Estimates, from a fitted model

For each compound: ML-estimated index of refraction; ML-estimated bulk modulus [gigapascals]; ML-estimated volume per atom [Å³]
Sr₃Ga₂Ge₃O₁₂ (Ia-3d, no. 230) | 1.8 140 12.4
PbCN | 2.7 38 18.3
Cs₆BaGe₃BrF₁₉ | 1.4 21 21
Hg₄H₈Se₃N₂O₁₄ | 1.8 34 12.3
NaTlS₂ (Pna2₁, no. 33) | 2.4 27 25
La₂CuTe₂S₂O₁₄ | 1.8 52 14.1
Cl₂Nb₂Nd₂O₇ | 2.1 100 15.0
TaCoO₄ (I4₁/amd, no. 141) | 2.3 200 11.2
Na₃NiC₂BrO₆ | 1.6 47 13.3
K₂AgRhF₆ (Fm-3m, no. 225) | 1.6 52 15.7
Al₀.₅₉In₀.₄₁N | 2.3 170 12.2
K₂Ba₂S₃O₁₂ | 1.6 41 15.0
ScLi₂MgF₇ | 1.4 68 11.5
KGdO₂ | 1.9 80 16.7
Ca₃Ga₂H₁₂O₁₂ | 1.6 52 9.1
NdMnBiO | 3.3 61 22
Sn₀.₅₆₁₅Ni₀.₀₂₉₅Cd₀.₂₇₇Sr₀.₁₃₂F₂ (Fm-3m, no. 225) | 1.7 37 16.1
Na₆CeZn₃Se₂S₆ | 2.1 37 23
Gd₆W₁₀O₃₉ | 1.9 70 15.0
Ti2Ce1.94Pr0.06O7 | 2.3 160 12.5
Cr₄Ni₃P₆O₂₄ | 1.8 130 10.7
FeCu₃O₄ | 2.8 130 11.0
Mn₀.₉₇₈Fe₀.₀₁₆Mg₀.₀₀₆Si₀.₉₅Ge₀.₀₅O₃ | 1.7 110 11.5
Sb₂SrS₆ | 2.7 35 25
Rb₀.₃Cs₀.₇ICl₂ | 1.7 9 35
SmNa3AsCO7 | 1.6 61 13.3
LiZn₂HW₂O₇ (Pnma, no. 62) | 2.1 110 10.9
Tl2Zn2(SO4)3 | 1.7 38 14.1
RbFePHO₅ | 1.8 55 12.7
KNa₂AsO₄ | 1.6 44 14.8
Cs₃AsSe₄ | 2.0 14 39
ErTeRhS₆ | 3.2 55 21